However they are worded, all statements below give machine-learned estimates of the named method's results, not calculations or measurements. Some random noise has been added.

Next is a complex of an interstitial Na atom and the H_i defect at nearest-neighbour separation in CdTe (F-43m), where ML-predicted HSE06 puts the pairing energy (isolated neutral defects minus neutral pair, positive if bound) at 0.7 eV.
For a system consisting of an interstitial Na atom and Cr substituting for Mo on neighbouring sites in MoS2 (P63/mmc), the ML-predicted HSE06 pairing energy (isolated neutral defects minus neutral pair, positive if bound) is 1.2 eV.
The ML-predicted r2SCAN+rVV10 number for the relaxed interfacial work of separation of the CuZn(110)/Mo2C(111) (ζ-Fe2N structure) interface after the addition of Cl at a coverage of 0.83 ML (remark: this method has passed no lab check, and failed one on pairs that react) is 2.0 J/m².
For one B atom in an interstitial position located at the Ge(110)/NbSi2 boundary (remark: an idealized interface), ML-predicted r2SCAN gives the dopant segregation energy (positive if the dopant prefers the semiconductor interior to every interface site) as -3.26 eV.
The ML-predicted HSE06 prediction for the defect-pair binding energy (all species neutral, positive for attraction) of Ag on the Si sublattice paired with an extra Al atom between lattice sites at nearest-neighbour distance in Si (Fd-3m) is 2.4 eV.
For the pair binding energy (neutral charge states, negative if unbound) for the W_i defect adjacent to a single Au interstitial in ZnSe (F-43m), the ML-predicted HSE06 value is 1.2 eV.
With the ML-predicted r2SCAN functional, the interfacial dopant segregation energy for the S_Ge substitutional defect sitting between the Y3Si5 (AlB2 type with ordered vacancies) film and the Ge(110) surface (remark: an idealized interface) works out to -2.54 eV.
Method: ML-predicted HSE06; property: pair binding strength (energy by which the neutral pair lies below its separate neutral constituents); structure: Ge (Fd-3m) with substitutional Ga sitting right next to substitutional Si; value: 0.6 eV.
For the NiAs2 (relaxed from COD 9012572)/Si(001) heterointerface hosting the In_Si substitutional defect (remark: an idealized interface), we find the ML-predicted r2SCAN minimum segregation energy (interface minus semiconductor interior, at the most favourable site) to be -1.0 eV.
Density functional theory with ML-predicted r2SCAN+rVV10 puts the interfacial work of separation (both surfaces relaxed, impurity retained by the one that binds it more strongly) for TaB(111) (CrB structure) coated with Zn(0001), with 11.1 atoms of Cl per square nanometre at the boundary (remark: this method has passed no lab check, and failed one on pairs that react) at 0.8 J/m².
The ML-predicted HSE06 number for the pair binding energy (neutral charge states, negative if unbound) of the nearest-neighbour configuration of Nb at a site normally held by Al and one Au atom in an interstitial position in LaAlO3 is 4.2 eV.
Question: For the Sc5Pb3 (relaxed from COD 2310215)/Ge(001) interface with a single Si atom replacing Ge (remark: an idealized interface), what is the segregation energy in ML-predicted r2SCAN? Answer: about -0.3 eV.
With the ML-predicted r2SCAN functional, the solute segregation energy (energy with the dopant at its preferred interface site less that with it in the semiconductor) for the Zr interstitial at the junction of Ti and SiGe(001) (remark: an idealized interface) works out to -3.3 eV.
According to ML-predicted r2SCAN+rVV10, the relaxed work of separation for the interface between Bi(0001) and Sc-ended aluminium diboride-type ScB2(0001) containing 6.3e14 Cr atoms per square centimetre (remark: this method has passed no lab check, and failed one on pairs that react) equals 2.26 J/m².
What does ML-predicted HSE06 give for the defect-pair binding energy of a defect pair in BN (F-43m) with Si occupying one B site next to the Bi-on-B substitution (remark: all defects neutral)? 0.8 eV.
For SiGe, ordered as zinc blende (the real alloy is random) containing a single Y atom replacing Ge and F at a site normally held by Ge as nearest neighbours, we find the ML-predicted HSE06 neutral-pair binding energy (positive when the pair is more stable than its separate neutral parts) to be about 3.3 eV.
When the YGe/SiGe(110) interface with the Ti_i defect (remark: an idealized interface) is treated with ML-predicted r2SCAN, the segregation energy (negative when the best interface site is more stable than a site inside the semiconductor) is -1.0 eV.
